Estimates, from a fitted model

Each compound, then its ML-estimated forbidden gap [eV]
LuMg<sub>2</sub>O<sub>4</sub> 5.39
Sr<sub>2</sub>ZnGe<sub>2</sub>O<sub>6.44</sub>S<sub>0.56</sub> 4.22
Mn0.34Co0.66As2O6 2.80
Ge<sub>0.16</sub>Te<sub>0.2</sub>Pb<sub>0.84</sub>Se<sub>0.8</sub> 0.30
B<sub>0.9</sub>Fe<sub>0.1</sub>N 3.56
TlBS<sub>2.4</sub>Te<sub>0.6</sub> (P2<sub>1</sub>/c, monoclinic) 2.08
P-3m1 HfZr2O6 5.14
Ga<sub>2</sub>Te<sub>4</sub>Pb (R-3m, rhombohedral) 0.76